Surrogate-model predictions

Formula  Theory  Remark  Work of separation [J/m²]
cubic Al(110)/monoclinic LaNbO$_4$(110) stack  ML-r2SCAN+rVV10  this method failed a lab check: work of separation  0.82
orthorhombic TlI(010)/rhombohedral NaRhO$_2$(0001) stack  ML-r2SCAN+rVV10  -  0.68
hexagonal La(0001)/orthorhombic Cu$_3$Al(100) stack  ML-r2SCAN+rVV10  -  2.54
cubic TaN(100)/tetragonal Nb$_4$N$_5$(100) stack  ML-r2SCAN+rVV10  -  2.51
tetragonal Co$_2$B(110)/cubic SrSe(100) stack  ML-r2SCAN+rVV10  this method failed a lab check: work of separation  1.34
P-6m2 MoP(0001) on Pm-3m Fe4N(111)  ML-r2SCAN+rVV10  -  5.29
rhombohedral Pt$_3$Te$_4$(0001)/hexagonal ThNi$_2$(10$\bar{1}$1) stack  ML-r2SCAN+rVV10  -  1.75
rhombohedral PdCoO$_2$(01$\bar{1}$2)/hexagonal Zr(10$\bar{1}$1) stack  ML-r2SCAN+rVV10  -  4.49